All results below come from a machine-learned surrogate that estimates what the named method would give; none is a calculation or measurement. Some random noise has been added.

For As_O-Pt_i in tetragonal SnO, the complex binding energy for neutral defects (positive if bound) at the ML-estimated HSE06 hybrid DFT level of theory is 1.13 eV.
Note that the ML-estimated HSE06 hybrid DFT pairing energy (positive means attraction) for neutral defects for the W_i-B_C complex in cubic diamond (carbon) is about 5.4 eV.
If ML-estimated HSE06 hybrid DFT is used for the Au-B pair (Au$_{i}$–B$_{i}$) in HfO$_2$ (Pca2$_1$, #29), the resulting association energy for neutral defects (energy released on pairing) is 2.4 eV.
For the E_bind (neutral defects, > 0 is attractive) of the Cd–Cr complex (Cd_B–Crᵢ) in h-BN (P6₃/mmc), ML-estimated HSE06 hybrid DFT yields 4.81 eV.
The table lists the ML-estimated HSE06 hybrid DFT pair binding energy (neutral charge states, negative if unbound) for phosphorus substituting for S with an adsorbed molybdenum atom as its nearest neighbour in monolayer MoS2 as 1.7 eV.
Based on ML-estimated HSE06 hybrid DFT, the association energy for neutral pair from neutral constituents (> 0 is attractive) for a S interstitial neighboring a Mo interstitial in bromellite (beryllium oxide) is estimated at 5.0 eV.
Within the ML-estimated HSE06 hybrid DFT approximation, the pair binding energy for neutral defects (isolated defects minus complex) for $\mathrm{V_{Ga}}$-$\mathrm{Sb_{N}}$ in gallium nitride (GaN) takes the value 6.10 eV.
ML-estimated HSE06 hybrid DFT | interstitial Fe next to interstitial H in zinc-blende GaSb (F-43m) | pair binding energy (energy released on pairing) for neutral defects | 2.13 eV
The ML-estimated HSE06 hybrid DFT number for the pairing energy (neutral pair from neutral constituents, > 0 is attractive) of interstitial N next to interstitial Ru in zinc-blende ZnSe (F-43m) is 3.38 eV.
The ML-estimated HSE06 hybrid DFT number for the binding energy (positive means attraction) for neutral pair from neutral constituents of the C-S pair (C$_{\mathrm{O}}$–S$_{\mathrm{i}}$) in monoclinic zirconium(IV) oxide (P2$_1$/c) is 3.2 eV.
The binding energy Eb (neutral defects, isolated defects minus complex) that ML-estimated HSE06 hybrid DFT assigns to a missing Si atom complexed with Pd at an interstitial site in 4H-SiC is 8.81 eV.
Based on ML-estimated HSE06 hybrid DFT, the binding energy of the complex (neutral pair from neutral constituents, positive means attraction) for a complex of boron substituting for indium and rhenium substituting for indium in bixbyite In₂O₃ (No. 206) is estimated at 0.5 eV.
As for Sn on Sc's site next to interstitial Na in cubic Sc2O3 (Ia-3), the binding energy (energy cost of separating the pair) for neutral pair from neutral constituents with ML-estimated HSE06 hybrid DFT comes out at 0.3 eV.
Note on Si on Ga's site next to interstitial Cl in zinc-blende GaAs (F-43m): complex binding energy for neutral pair from neutral constituents (> 0 is attractive) with ML-estimated HSE06 hybrid DFT is 0.70 eV.
Within ML-estimated HSE06 hybrid DFT, the pairing energy (neutral defects, positive if bound) for Se on O's site next to interstitial vanadium in rutile TiO2 (P42/mnm) comes to -0.1 eV.
